# Learned estimates of DFT results for known or invented materials

Formula; Theory; Remark; Ideal work of separation [J/m^2]
Li₃P(101̄0)/GeSb₂Te₄(0001); ML-r2SCAN+rVV10; this method failed a lab check; 0.39
YB₆(111)/Na₃P(101̄0); ML-r2SCAN+rVV10; this method failed a lab check; 0.72
F-43m ZnTe(110) on Cmcm AgCuS(110), fit 2; ML-r2SCAN+rVV10; this method failed a lab check; 0.57
TaC(100)/NiTe₂(0001); ML-r2SCAN+rVV10; this method failed a lab check; 1.01
P63/mmc Re(0001) on C2/m SrBi2O4(100); ML-r2SCAN+rVV10; this method failed a lab check; 0.95
Co₂Si(001)/GeSe(001); ML-r2SCAN+rVV10; this method failed a lab check; 1.81
SrHg(100)/RuAl₂(101), fit 2; ML-r2SCAN+rVV10; this method failed a lab check; 1.93
SrCl₂(111)/TiC(100), fit 2; ML-r2SCAN+rVV10; this method failed a lab check; 0.38
As₂Te₃(001)/ZnAl₂O₄(100); ML-r2SCAN+rVV10; this method failed a lab check; 0.77
Ge(111)/Ba₂ZrO₄(001); ML-r2SCAN+rVV10; this method failed a lab check; 1.03
CaAl₄O₇(100)/ZrSiO₄(100); ML-r2SCAN+rVV10; this method failed a lab check; 1.17
KTaO₃(110)/BaSiN₂(010); ML-r2SCAN+rVV10; this method failed a lab check; 0.52